Machine-learning estimates, not calculations

estimated HSE06 predicts that W on Al's site next to interstitial H in rhombohedral LaAlO3 (R-3c) has an association energy (energy released on pairing) for neutral defects of 2.22 eV. ML-predicted HSE06 gives a Se atom occupying a N lattice site next to an interstitial C atom in β-Si3N4 (remark: shallow levels aren't counted) a (3−/−) defect level above the top of the valence band of 5.69 eV. ML-estimated HSE06 gives S on O's site next to Sr on Hf's site in HfO2 (Pca21) an association energy (energy released on pairing) for (S(O)-Sr(Hf))^{4+} formed from S(O)^{4+} + Sr(Hf)^{0} of 3.24 eV. surrogate HSE06 predicts that an Au atom occupying a C lattice site next to a Ti atom occupying a Si lattice site in 4H-SiC (remark: shallow levels aren't counted) has a (−/0) defect level above the top of the valence band of 1.45 eV. ML-predicted HSE06 gives an In atom occupying a Zr lattice site next to a Mg atom occupying a Si lattice site in ZrSiO4 (I4_1/amd) (remark: shallow levels aren't counted) a (0/+) defect level below the bottom of the conduction band of 5.98 eV. estimated HSE06 predicts that an In atom occupying a Ti lattice site next to a Se atom occupying an O lattice site in tetragonal SrTiO3 (remark: shallow levels aren't counted) has a (−/+) defect level above the top of the valence band of 1.33 eV. ML-HSE06 predicts that migration of the Y(B)–V(B) pair in zinc-blende BN (-3 charge state) has a migration barrier of 3.77 eV. ML-HSE06 gives a C atom occupying a Zr lattice site next to an In atom occupying a Zr lattice site in HfZrO4 (hafnium zirconium oxide) (Pc) (long-range-ordered alloy) (remark: shallow levels aren't counted) a (5−/3−) defect level above the top of the valence band of 5.04 eV. ML-estimated HSE06 predicts that a Mo atom occupying a Zr lattice site next to a Si atom occupying a Zr lattice site in monoclinic ZrO2 (remark: shallow levels aren't counted) has a (0/+) defect level above the top of the valence band of 3.43 eV. estimated HSE06 predicts that an Al atom occupying a Zn lattice site next to an interstitial Ni atom in zincite (ZnO) has an association energy (energy released on pairing) for EF at the VBM of -1.28 eV. estimated r2SCAN gives Cu diffusing interstitially in rock-salt MgO (+2 charge state) a migration barrier of 0.66 eV. ML-predicted HSE06 predicts that a S atom occupying an As lattice site next to a Ta atom occupying a Ga lattice site in zinc-blende GaAs (F-43m) has an association energy (energy released on pairing) for (S(As)-Ta(Ga))^{3+} formed from S(As)^{+} + Ta(Ga)^{2+} of -0.86 eV.